Estimates only: a machine-learned model predicted what each named method would give, and no value below is a calculation or measurement. Some random noise has been added.

Estimated hybrid DFT (HSE06) binding energy (positive if they attract) (between neutral defects) for the silicon-yttrium pair (SiTi–YTi) in rutile TiO₂ (P4₂/mnm): 0.7 eV.
Turning to the product of one scandium atom adsorbed on the sheet falling into the V_W defect in WSe₂ monolayer, the estimated hybrid DFT (HSE06) binding energy (neutral pair relative to its separate neutral parts, positive if bound) amounts to about 6.0 eV.
If estimated hybrid DFT (HSE06) is used for the V_N–Pd_i pair in beta-Si3N4, the resulting pair binding energy (neutral defects, energy cost of separating the pair) is 4.4 eV.
For the copper interstitial next to oxygen substituting for selenium in zinc-blende ZnSe, the complex binding energy (neutral defects, energy cost of separating the pair) at the estimated hybrid DFT (HSE06) level of theory is 0.30 eV.
Density functional theory with estimated hybrid DFT (HSE06) puts the association energy (> 0 is attractive) for neutral defects for a substitutional Si impurity at the W site adjacent to an interstitial Ru atom in 2H-WS₂ (P6₃/mmc, hexagonal) at about 2.4 eV.
Property: E_b for neutral defects (> 0 is attractive); system: a defect pair of Hf incorporated on the La sublattice and S incorporated on the O sublattice in rhombohedral perovskite lanthanum aluminum oxide; estimated hybrid DFT (HSE06) value: 1.0 eV.
The estimated hybrid DFT (HSE06) complex binding energy (> 0 is attractive) for neutral pair from neutral constituents for the La-Si pair (LaAl–SiAl) in B3 AlAs is 0.2 eV.
Estimated hybrid DFT (HSE06) binding energy for neutral pair from neutral constituents (energy released on pairing) for a cobalt–hafnium defect pair (Co$_{Be}$–Hf$_{Be}$) in bromellite (BeO): about 1.5 eV.
